Learned estimates of DFT results for materials that may not exist:

When Ti₅Pd₅Zn₂ [C2/m] is calculated with ML-r2SCAN meta-GGA, the cohesive energy (E_coh) is 4.41 eV per atom.
We ran ML-r²SCAN+rVV10 on AgScAs₂Se₆ [P-31m] and found that its m_e* along c is 1.20 mₑ.